Surrogate-model predictions

ML-estimated HSE06 predicts that a nearest-neighbor pair of substitutional Be on the Zn sublattice and an As_Zn substitution in wurtzite ZnO has a binding energy (positive if they attract) (As_Zn(+1) + Be_Zn(0) → As_Zn–Be_Zn(+1)) of 0.22 eV.